Surrogate-model predictions

Task: estimate the ML-r²SCAN+rVV10 result for NiSi (011) with a Ru2Si (001) overlayer.
Answer: work of separation 3.28 J/m^2

Q: What does ML-r²SCAN+rVV10 give for K2PdCl6 (100) with a Rh (111) overlayer (remark: this method failed a lab check: work of separation)?
A: The work of separation is 0.55 J/m^2.